Estimated by a model fitted to DFT

We ran ML-estimated r2SCAN+rVV10 on the rhenium(0001)–dinickel silicide (210) (Co2Si structure) interface (remark: this method has passed no lab check, and failed one on pairs that react) and found that its work of separation (WoS) is 4.34 J/m².
We ran ML-estimated r2SCAN+rVV10 on NbIr(100) with a VTc(110) overlayer and found that its work of interfacial separation is 5.21 J/m².
We ran ML-estimated r2SCAN+rVV10 on silicon(110) with a nickel(100) overlayer (remark: this method failed a lab check: work of separation) and found that its work of interfacial separation is 4.35 J/m².
We ran ML-estimated r2SCAN+rVV10 on Pmmn Cu3Al(021) on P63/mmc Re(10-11) and found that its work of interfacial separation is 4.29 J/m².
We ran ML-estimated r2SCAN+rVV10 on the CuAu(101)–hafnium silicate (101) (zircon structure) interface (remark: this method failed a lab check: a work of adhesion's change between two substrates) and found that its work of separation (WoS) is 0.99 J/m².
We ran ML-estimated r2SCAN+rVV10 on strontium selenide (100) with a CaPtO3(001) overlayer and found that its work of interfacial separation is 1.03 J/m².
We ran ML-estimated r2SCAN+rVV10 on thorium monoselenide (100) with an AuSn(10-11) overlayer and found that its work of interfacial separation is 1.49 J/m².
When Pd4Se(001) with a TaRu(110) overlayer is calculated with ML-estimated r2SCAN+rVV10, the work of interfacial separation is 4.73 J/m².
We ran ML-estimated r2SCAN+rVV10 on R-3m Sb(0001) on P6/mmm SrPd5(10-10) and found that its work of interfacial separation is 2.35 J/m².
We ran ML-estimated r2SCAN+rVV10 on RbPrSe2(10-11) with a niobium arsenide (001) overlayer (remark: this method failed a lab check: work of separation) and found that its work of interfacial separation is 1.08 J/m².
We ran ML-estimated r2SCAN+rVV10 on P-3m1 BaMg2Bi2(0001) on P4/nmm NdOCl(001) and found that its work of interfacial separation is 0.35 J/m².
We ran ML-estimated r2SCAN+rVV10 on SrAgP(10-10) with an erbium antimonide (100) overlayer (remark: this method failed a lab check: work of separation) and found that its work of interfacial separation is 0.98 J/m².
We ran ML-estimated r2SCAN+rVV10 on copper niobium selenide (100) with a VIr3(110) overlayer (remark: this method failed a lab check: work of separation) and found that its work of interfacial separation is 2.09 J/m².
We ran ML-estimated r2SCAN+rVV10 on Pnma Nb2C(100) on P63mc BeO(10-10) (remark: this method failed a lab check: work of separation) and found that its work of interfacial separation is 1.43 J/m².
We ran ML-estimated r2SCAN+rVV10 on yttrium oxyfluoride (0001) with a HoHg(110) overlayer (remark: this method failed a lab check: work of separation) and found that its work of interfacial separation is 0.78 J/m².
When Fm-3m Rh(100) on F-43m GaSb(100) is calculated with ML-estimated r2SCAN+rVV10 (remark: this method failed a lab check: work of separation), the work of interfacial separation is 3.28 J/m².